Machine-learning estimates, not calculations

## monoclinic HfO2, first-neighbour pair formed by a single Mn interstitial and the F interstitial
surrogate HSE06 results
remark: shallow levels aren't counted
0/-1 ionization level above the VBM: 3.76 eV